Machine-learning estimates, not calculations

| crystal | symmetry | system | functional | remark | result |
|---|---|---|---|---|---|
| alpha-quartz GeO$_{2}$ | - | hafnium-lanthanum pair ($\mathrm{Hf_{Ge}}$–$\mathrm{La_{Ge}}$) | ML-HSE06 | shallow levels aren't counted | (0/−) defect level below the bottom of the conduction band 3.29 eV |
| zinc-blende GaP | - | chlorine-carbon pair ($\mathrm{Cl_{P}}$–$\mathrm{C_{i}}$) | ML-HSE06 | shallow levels aren't counted | (2+/0) defect level below the bottom of the conduction band 1.65 eV |
| monoclinic HfZrO$_{4}$ (hafnium zirconium oxide) | Pc, monoclinic | phosphorus-titanium pair ($\mathrm{P_{O}}$–$\mathrm{Ti_{Hf}}$), ordered mixed crystal | ML-estimated HSE06 | shallow levels aren't counted | (3+/+) defect level below the bottom of the conduction band 2.87 eV |
| w-AlN | - | cadmium-manganese pair ($\mathrm{Cd_{Al}}$–$\mathrm{Mn_{Al}}$) | estimated HSE06 | shallow levels aren't counted | (−/2−) defect level below the bottom of the conduction band 2.54 eV |
| m-HfO$_{2}$ | - | beryllium-nitrogen pair ($\mathrm{Be_{i}}$–$\mathrm{N_{i}}$) | ML-estimated HSE06 | shallow levels aren't counted | (+/−) defect level below the bottom of the conduction band 2.59 eV |
| diamond cubic Si | Fd$\bar{3}$m, cubic | defect pair of a substitutional germanium dopant and an interstitial vanadium atom | surrogate HSE06 | shallow levels aren't counted | (2+/+) defect level below the bottom of the conduction band 0.76 eV |
| alpha-Al$_{2}$O$_{3}$ | - | hafnium-copper pair ($\mathrm{Hf_{Al}}$–$\mathrm{Cu_{i}}$) | surrogate HSE06 | shallow levels aren't counted | (0/−) defect level below the bottom of the conduction band 0.83 eV |
| wurtzite GaN | P6$_{3}$mc, hexagonal | phosphorus-cobalt pair ($\mathrm{P_{N}}$–$\mathrm{Co_{i}}$) | ML-predicted HSE06 | shallow levels aren't counted | (3+/2+) defect level below the bottom of the conduction band 2.87 eV |
| quartz (SiO$_{2}$) | P3$_{2}$21, trigonal | hydrogen-sodium pair ($\mathrm{H_{i}}$–$\mathrm{Na_{i}}$) | estimated HSE06 | shallow levels aren't counted | (2+/0) defect level below the bottom of the conduction band 4.1 eV |
| tetragonal ZrSiO$_{4}$ | I4$_{1}$/amd, tetragonal | arsenic-titanium pair ($\mathrm{As_{O}}$–$\mathrm{Ti_{Si}}$) | ML-HSE06 | shallow levels aren't counted | (3+/2+) defect level below the bottom of the conduction band 4.49 eV |
| Si2N2O | Cmc21 | vacancy of N next to interstitial Cr | ML-HSE06 | shallow levels aren't counted | (0/−) defect level below the bottom of the conduction band 2.09 eV |
| cubic C | Fd$\bar{3}$m, cubic | palladium-sulfur pair ($\mathrm{Pd_{C}}$–$\mathrm{S_{C}}$) | ML-HSE06 | shallow levels aren't counted | (+/0) defect level below the bottom of the conduction band 3.47 eV |